Estimated by a model fitted to DFT

Compound; Space group; System; Functional; Result
monoclinic ZrO2; -; Fe on Zr's site next to Mo on Zr's site; ML-HSE06; binding energy of the complex formed via Fe_Zr(-1) + Mo_Zr(+1) → Fe_Zr–Mo_Zr(0) 0.43 eV
wurtzite GaN; P63mc; P on Ga's site next to Zr on Ga's site; ML-predicted HSE06; fixed-charge binding energy for P_Ga(+2) + Zr_Ga(+1) → P_Ga–Zr_Ga(+3) -0.74 eV
hexagonal La2O3; P-3m1; N on O's site next to interstitial Na; ML-predicted HSE06; charge-neutral pair binding energy 3.09 eV
α-quartz SiO2; -; Se_O substitutional defect next to the Ga_Si substitutional defect; ML-HSE06; binding energy evaluated at the conduction band's bottom 0.52 eV
θ-Al2O3; -; La on the Al site next to a vacant Al site; surrogate HSE06; binding energy of the complex formed via La_Al(0) + v_Al(0) → La_Al–v_Al(0) 1.45 eV
silicon; -; silver at a silicon site beside silver replacing a silicon atom; estimated HSE06; binding energy for Ag_Si(0) + Ag_Si(0) → Ag_Si–Ag_Si(0) 1.71 eV
wurtzite AlN; P63mc; 1NN complex of substitutional Se on the N site with Mg occupying one Al site; ML-estimated HSE06; binding energy when E_F lies at the valence band's top 1.84 eV
Hf0.5Zr0.5O2 in hafnia's polar orthorhombic form, with Hf and Zr in alternate (001) planes; -; Mg on Hf's site next to Zn on Zr's site; ML-predicted HSE06; charge-conserving binding energy for Mg_Hf(-1) + Zn_Zr(-1) → Mg_Hf–Zn_Zr(-2) 0.83 eV
zinc-blende GaAs; F-43m; B-on-Ga substitution immediately neighbouring Al on the Ga sublattice; ML-estimated HSE06; complex binding energy for total charge 0 -0.02 eV
cubic GaSb; -; Mg on Ga's site next to Si on Ga's site; ML-predicted HSE06; binding energy (positive if they attract) (between neutral defects) 1.01 eV
C; Fd-3m; one N atom in place of a host C atom immediately neighbouring one Ti atom in place of a host C atom; ML-estimated HSE06; binding energy (positive if they attract) (N_C(-1) + Ti_C(0) → N_C–Ti_C(-1)) 2.67 eV
polar orthorhombic HfO2; Pca21; nearest-neighbour pair of the F_i defect and the Sc_Hf substitutional defect; surrogate HSE06; binding energy (positive if they attract) (between neutral defects) 0.97 eV
molybdenite (MoS2); P63/mmc; S at a site normally held by Mo as a nearest neighbour of interstitial Ni; ML-HSE06; association energy for S_Mo(-2) + Ni_i(0) → S_Mo–Ni_i(-2) 0.95 eV
zinc-blende CdTe; -; single Br atom replacing Te next to a single Li atom replacing Cd; estimated HSE06; complex binding energy for total charge 0 0.61 eV
CaF2; Fm-3m; Ga on Ca's site next to Na on Ca's site; ML-HSE06; binding energy for E_F pinned at mid-gap 0.58 eV
diamond-cubic Ge; Fd-3m; Ag_Ge substitution paired with La in place of one Ge atom; ML-predicted HSE06; pair binding energy at total charge -2 0.71 eV
β-Si3N4; P63/m; Sc on Si's site next to interstitial C; ML-estimated HSE06; energy lowering upon pairing, Sc_Si(-1) + C_i(+1) → Sc_Si–C_i(0) 1.12 eV
SiGe, ordered as zinc blende (the real alloy is random); -; nearest-neighbor pair of an O_i interstitial and substitutional In on the Si sublattice; surrogate HSE06; reaction energy gain for In_Si(-1) + O_i(0) → In_Si–O_i(-1) -0.06 eV
zinc-blende GaP; -; substitutional F on the P site in the first coordination shell of a single Cr interstitial; ML-HSE06; charge-conserving binding energy for F_P(-1) + Cr_i(0) → F_P–Cr_i(-1) 1.54 eV
rutile SnO2; -; Be_Sn-Mg_Sn pair; ML-predicted HSE06; stabilization energy of the pair in Be_Sn(0) + Mg_Sn(0) → Be_Sn–Mg_Sn(0) 1.62 eV
tetragonal SrTiO3; -; nearest-neighbor pair of a missing O atom and B replacing a Ti atom; ML-HSE06; fixed-charge binding energy for B_Ti(-1) + v_O(+2) → B_Ti–v_O(+1) 0.58 eV
InGaZnO4; P2/m; one Li atom in place of a host Zn atom next to an interstitial Be atom, an ordered alloy; ML-estimated HSE06; binding energy (attraction positive) for Li_Zn(-1) + Be_i(+2) → Li_Zn–Be_i(+1) 1.4 eV
alpha-SnO; P4/nmm; nearest-neighbor pair of a Be interstitial and La at a Sn site; surrogate HSE06; binding energy (positive if they attract) (between neutral defects) 1.32 eV
CuAu-I ordered InGaAs2; -; substitutional Ta on the In site immediately neighbouring Se occupying one As site, an ordered alloy; ML-HSE06; neutral-state association energy 0.23 eV
zinc-blende BAs; -; Ge on B's site next to interstitial Cu; surrogate HSE06; binding energy (Fermi level at the valence band's top) -0.39 eV
4H-SiC; -; Cl on C's site next to Pd on C's site; ML-estimated HSE06; energy lowering upon pairing, Cl_C(+1) + Pd_C(-1) → Cl_C–Pd_C(0) 1.66 eV
anatase TiO2; -; complex of In on the Ti site and Mg on the Ti site; ML-predicted HSE06; association energy for In_Ti(0) + Mg_Ti(+1) → In_Ti–Mg_Ti(+1) 0.51 eV